# Predictions of a model fitted to DFT (not calculations)

crystal & method & remark & mean coordination number (MCN) \\
\hline
amorphous Ga66B12Al22 & ML-DFT (r2SCAN) & a learned potential made the glass & 8.2 \\